Values estimated by a neural network (not simulated directly)

NiCrS₂ in P6₃/mmc, hexagonal; ML-DFT-r2SCAN; elastic constant C44 58.2 GPa
AgNbO4 in P2/c, (010) surface; ML-DFT-r2SCAN; direction-averaged surface stress (tensile positive) 0.54 N/m
WFe₁₄ in P4₂/mnm, tetragonal; ML-DFT-r2SCAN; optical reflectivity R at 550 nm 56.8 %
TbZn(110) grown on Ru₂B₃(10-10); ML-r²SCAN+rVV10; work function difference (TbZn minus Ru₂B₃) -1.58 eV